At the ML-r²SCAN+rVV10 level, a-B-Ba-Zr-O-N (cation ratio B:Ba:Zr = 60:30:10, N/(N+O) = 0.43) (remark: a learned potential made the glass) shows a density of 3.95 g/cm³. At the ML-r2SCAN meta-GGA level, CaLa3Ga5Au [No. 65] shows a bulk modulus of 60 GPa. At the ML-r2SCAN meta-GGA level, Hf2Re2Mo4AuN6 [P4/nmm] shows a formation energy of -0.78 eV/atom. At the ML-r²SCAN with HSE06 band edges level, Zr_Y in YZnAsO [No. 129] (remark: further charges may be stable) shows a transition level above valence band (0/-1) of 1.56 eV. At the ML-r²SCAN+U level, FeGdNiO4 [No. 74] shows a hole mass of 1.45 m_e. According to ML-r²SCAN+rVV10, the (11-3) face of HfTi4O [No. 15] has a work function of 3.58 eV. At the ML-r²SCAN+rVV10 with HSE06 band edges level, H_i in GeAsS [No. 12] (in the growth that favours it most) (remark: further charges may be stable) shows a formation energy with Fermi level in mid gap of 1.37 eV. At the ML-r2SCAN meta-GGA level, the (010) face of SrPb(OH)2Br2 [No. 8] (from the bulk band edges) shows an ionization potential of 6.16 eV. According to ML-r²SCAN+rVV10, a film of cubic Ca (111) on tetragonal ZnCN2 (110) (remark: this method failed a lab check) has a work of separation of 1.54 J/m². According to ML-r2SCAN meta-GGA, Yb6PrAl4Ag8Au3 [No. 139] has a plasma frequency of 3.01 eV. At the ML-r²SCAN+rVV10 with HSE06 band edges level, tetragonal TiAl3 (101) on orthorhombic AlGaN2 (010) [wurtzite (10-10)], fit 4 (remark: this method failed a lab check) shows an electron barrier of 1.70 eV. According to an ML model of an optimally tuned hybrid with spin-orbit coupling, ordered BiPSe1.5S2.5 [No. 4] has an estimated band gap of 2.18 eV.